Properties predicted by machine learning for possibly hypothetical materials (not first-principles results):

When the Al$_{x}$Ga$_{1-x}$As (x = 0.625)/ZnSe heterojunction on GaAs(001) is calculated with ML-HSE06 with spin–orbit coupling (remark: this method failed a lab check), the valence-band edge of Al$_{0.625}$Ga$_{0.375}$As above that of ZnSe is 0.65 eV.

We ran ML-HSE06 on a N-on-Te substitution in SrTe$_{2}$ [I4/mcm] (remark: further charges may be stable) and found that its acceptor level (0/-) above E$_{v}$ is 0.08 eV.